Estimates, from a fitted model

Columns: ML-estimated energy gap [electronvolts]; ML-estimated mean atomic volume [Å³ per atom]; ML-estimated melting temperature [K]; ML-estimated high-frequency dielectric constant; ML-estimated indentation hardness [GPa]
Eu0.85Ba0.15Mn2P2 0.55 19.9 1617 12.0 4.48
AlCd2BiTe5 1.1 33 1016 10.2 1.47
CuSn2O2(PO4)2 3.2 12.2 1465 3.01 8.1
MgGa1.98In0.02Se4 2.9 25 1238 5.8 2.90
Cs0.75Rb0.25SnI3 (Pnma, #62) 1.5 44 655 5.5 0.51
V0.02Mo0.98Se2 1.4 20 1514 13.7 3.70
Rb3Bi2I6Cl3 (P-3m1, #164) 2.0 41 785 4.78 0.51
La2Ni0.9Zn0.1O4 3.7 13.5 2116 4.67 6.4
Tl4Sn7Pd2Se16S3 1.2 27 870 9.0 1.06
Mo6H2O13 1.0 10.6 1453 6.9 10.2
Y0.08Er0.92Ni0.96Sb 0.16 21 1770 16.0 5.5
GaInTe3 1.1 33 960 9.1 2.07
Hf3P2O3 1.4 14.8 2287 8.5 10.2
SrTaO1.9S0.1N 2.1 13.3 2062 6.6 11.0
InClO 4.1 19.0 1362 3.50 2.08
ordered Sr0.5Ca2.5Sb2 1.4 33 1630 8.3 2.01
Na2Dy2PdO6 2.0 12.6 1676 4.36 7.0
BaGdTl0.82Ag0.18Te3 1.4 35 1404 8.2 1.38
Tl2InBSe4 1.6 26 946 8.0 1.23
Cu1.85Zn0.66Hg0.0176Cd0.4224SnS4.1 1.4 21 1210 7.4 2.83
CsNaS0.98Te0.02 3.2 31 1060 3.59 0.91
Ca2Te2SnS2 1.3 29 1253 6.5 1.83
NaTl2InCl6 (Fm-3m, #225) 3.6 28 682 3.42 0.56
Ba0.96Sr0.04CuSF 3.2 19.1 1411 4.73 2.17